crystal, symmetry, case, method, remark, result
orthorhombic TiSi2Pb3W6O24, Cmcm, Cr replacing W, "an ML model of the study of a defect (r²SCAN, against HSE06's band edges, with one trapped carrier's self-interaction removed)", further charges may be stable, ΔH_f of the defect at E_F = E_VBM + E_g/2 in its most favorable growth limit 1.0 eV
SrBe4TiO7, F-43m, -, ML-r2SCAN, -, bulk modulus B 198 GPa
trigonal IrPdSn2, P-3m1, (11-20) face, ML-RPBE, -, O adsorption energy (RPBE) 1.1 eV
Sr3GaN3, P63/m, Li on Sr's site, ML-HSE06, further charges may be stable, E(0/−1) - E_VBM 0.5 eV
ZnO(000-1) with a Nb3Au overlayer, -, -, ML-r²SCAN with HSE06 band edges, this method failed a lab check, electron injection barrier 0.2 eV
rhombohedral SnTa2As2O11, R-3m, -, ML-r2SCAN, -, average electron effective mass 1.1 m₀
monoclinic CuGeF6, P21/c, -, ML-HSE06, -, predicted band-gap energy 4.8 eV
TiMo in contact with ZrO2, -, -, ML-r2SCAN, a learned potential made the glass, work of adhesion W_ad for rigid separation 3.9 J m-2
Ga2AsSb(110) with a HfGa3 overlayer, -, -, ML-r2SCAN, -, interfacial energy σ 0.9 J m-2
monoclinic NiAsP, P21/c, -, ML-r2SCAN, -, average linear thermal expansion coefficient at 300 K 9 ×10⁻⁶ K⁻¹
hexagonal Ag3InBr2F6, P6/m, -, ML-r2SCAN, -, predicted band-gap energy 0.0 eV
orthorhombic La2MgCo2, Cmmm, -, ML-r2SCAN, -, shear modulus of elasticity 21 GPa
single-layer GeSe supported on Pt(110), -, -, ML-r²SCAN+rVV10, -, work of adhesion W_adh for rigid separation 3.6 J m-2
monoclinic ZnMo2O7, P21, Gd replacing Zn, ML-r²SCAN with HSE06 band edges, further charges may be stable; 4f levels left out, E(+1/0) - E_VBM 3.7 eV
Ba solute in Ag at 800 K, -, -, ML-r2SCAN, -, free energy change per solute atom on segregation from the bulk to grain boundaries -1.3 eV
hexagonal Fe2Ge, -, -, ML-r2SCAN, -, plasma energy ħω_p 5.0 eV